Machine-learning estimates, not calculations

NbGa3(101)/dysprosium chloride (001) interface / ML-predicted r2SCAN+rVV10 (remark: this method failed a lab check: work of separation) / work of separation 0.63 J/m²
LaCu2(10-10)/zirconium tritelluride (001) interface / ML-predicted r2SCAN+rVV10 / work of separation 1.77 J/m²
Im-3m W(111) on P4/mmm MnIr(110) / ML-predicted r2SCAN+rVV10 / work of separation 5.02 J/m²
Nb5Se4(100)/bismuth indate (010) interface / ML-predicted r2SCAN+rVV10 (remark: this method failed a lab check: work of separation) / work of separation 0.89 J/m²
R-3m Cs2O(10-14) on P42/mnm MnO2(100) / ML-predicted r2SCAN+rVV10 / work of separation 0.93 J/m²
zirconium diboride (10-11)/PaIr3(100) interface / ML-predicted r2SCAN+rVV10 / work of separation 4.95 J/m²
diplatinum silicide (100)/TiW(111) [bcc (111)] interface / ML-predicted r2SCAN+rVV10 / work of separation 5.03 J/m²
sodium nitrate (0001)/ZnPdF6(0001) interface / ML-predicted r2SCAN+rVV10 / work of separation 0.54 J/m²
α-W(110)/NdHg(110) interface / ML-predicted r2SCAN+rVV10 / work of separation 3 J/m²
Fm-3m Cu(100) on I-42d CuAlTe2(110) / ML-predicted r2SCAN+rVV10 (remark: this method failed a lab check: work of separation) / work of separation 1.4 J/m²
niobium-tin(100)/Sr3BiN(100) interface / ML-predicted r2SCAN+rVV10 (remark: this method failed a lab check: work of separation) / work of separation 1.89 J/m²
calcium(111)/gallium(100) interface / ML-predicted r2SCAN+rVV10 / work of separation 1.93 J/m²